Learned estimates of DFT results for real and hypothetical materials (not simulated directly).

We ran ML-r2SCAN with HSE06's shift on amorphous Si85Ti15 oxide (remark: a learned potential made the glass; this method failed a lab check) and found that its predicted optical band gap (Tauc) is 5.10 eV.
When amorphous Al46Si28B21Sr5 oxide is calculated with ML-r2SCAN with HSE06's shift (remark: a learned potential made the glass; this method failed a lab check), the predicted optical band gap (Tauc) is 6.52 eV.
When P₂O₅–Al₂O₃–SrO glass (47.1 mol% P₂O₅, 18.2 mol% Al₂O₃, 34.7 mol% SrO) is calculated with ML-r2SCAN with HSE06's shift (remark: a learned potential made the glass; this method failed a lab check), the predicted optical band gap (Tauc) is 7.24 eV.
We ran ML-r2SCAN with HSE06's shift on Si₀.₉₂Te₀.₀₈O₁.₂₆N₀.₄₉ glass (remark: a learned potential made the glass; this method failed a lab check) and found that its predicted optical band gap (Tauc) is 4.34 eV.
When ZrO₂–Nb₂O₅–Y₂O₃–Sc₂O₃ glass (68.4 mol% ZrO₂, 14.5 mol% Nb₂O₅, 11.2 mol% Y₂O₃, 5.9 mol% Sc₂O₃) is calculated with ML-r2SCAN with HSE06's shift (remark: a learned potential made the glass; this method failed a lab check), the predicted optical band gap (Tauc) is 4.52 eV.
We ran ML-r2SCAN with HSE06's shift on Ta₂O₅–Nb₂O₅–Bi₂O₃ glass (54 mol% Ta₂O₅, 34 mol% Nb₂O₅, 12 mol% Bi₂O₃) (remark: a learned potential made the glass; this method failed a lab check) and found that its predicted optical band gap (Tauc) is 4.24 eV.
We ran ML-r2SCAN with HSE06's shift on amorphous Zr92Sr8 oxynitride with 21% N (remark: a learned potential made the glass; this method failed a lab check) and found that its predicted optical band gap (Tauc) is 3.61 eV.
When amorphous Si54Al27Mg14La5 oxide is calculated with ML-r2SCAN with HSE06's shift (remark: a learned potential made the glass; this method failed a lab check), the predicted optical band gap (Tauc) is 6.68 eV.
We ran ML-r2SCAN with HSE06's shift on amorphous B64La20Na16 oxide (remark: a learned potential made the glass; this method failed a lab check) and found that its predicted optical band gap (Tauc) is 6.59 eV.
We ran ML-r2SCAN with HSE06's shift on SrO–Ta₂O₅–TeO₂–ZrO₂ glass (60 mol% SrO, 17.6 mol% Ta₂O₅, 15.3 mol% TeO₂, 7.1 mol% ZrO₂) (remark: a learned potential made the glass; this method failed a lab check) and found that its predicted optical band gap (Tauc) is 4.62 eV.
When amorphous Ge32Ni13As55 is calculated with ML-r2SCAN with HSE06's shift (remark: a learned potential made the glass; this method failed a lab check), the predicted optical band gap (Tauc) is 0.93 eV.
When Al₂O₃–TiO₂ glass (51.5 mol% Al₂O₃, 48.5 mol% TiO₂) is calculated with ML-r2SCAN with HSE06's shift (remark: a learned potential made the glass; this method failed a lab check), the predicted optical band gap (Tauc) is 4.30 eV.
When TeO₂–PbO–Bi₂O₃–TiO₂ glass (54.3 mol% TeO₂, 26.6 mol% PbO, 6.4 mol% Bi₂O₃, 12.8 mol% TiO₂) is calculated with ML-r2SCAN with HSE06's shift (remark: a learned potential made the glass; this method failed a lab check), the predicted optical band gap (Tauc) is 3.53 eV.
When amorphous Si78Na22 oxynitride with 63% N is calculated with ML-r2SCAN with HSE06's shift (remark: a learned potential made the glass; this method failed a lab check), the predicted optical band gap (Tauc) is 4.82 eV.
We ran ML-r2SCAN with HSE06's shift on S₅₁P₃₇As₁₂ glass (remark: a learned potential made the glass; this method failed a lab check) and found that its predicted optical band gap (Tauc) is 2.19 eV.
We ran ML-r2SCAN with HSE06's shift on amorphous Si51Co49 oxide (remark: a learned potential made the glass; this method failed a lab check) and found that its predicted optical band gap (Tauc) is 4.25 eV.